According to ML-r2SCAN meta-GGA, RhIr2Zn8 (space group Immm) has a 400–700 nm absorption cross section per volume of a sphere in water in the small-particle limit of 17.1 μm²/μm³. According to ML-r2SCAN+rVV10, monoclinic AuSnSe4 (space group C2/m) has an average volume per atom of 23.5 Å^3/atom. According to ML-r2SCAN+U, tetragonal CrGeVO6 (space group P42nm) has an energy width of the spin-wave spectrum of 8.0 meV. At the ML-r2SCAN+rVV10 level, orthorhombic ordered SrTe0.2Se0.8 (space group Immm) shows a transverse sound velocity of 2.50 km/s.